These calculated values have been blurred a little, so none is exact

approximate HSE06 run on hafnium(IV) oxide (HfO2) (#29), zirconium–aluminum complex (Zr_Hf–Al_Hf) finished: (0/1−) thermodynamic transition level below the conduction band edge = 5.12 eV